Learned estimates of DFT results for real and hypothetical materials (not first-principles results).

1. AuLi₄NaO₄ (space group C2/m): ML-DFT-HSE06 static permittivity 8.6
2. HfY3O6 (space group R-3), at 300 K: ML-DFT-r2SCAN isotopically pure lattice thermal conductivity 9.2 W/(m K)
3. GaLiS₅Zn₃ (space group P1): ML-r²SCAN+rVV10 hole mass 1.09 m_e
4. Be₃MgSe₆Zn₂ (space group Cm): ML-DFT-r2SCAN electronic permittivity 5.63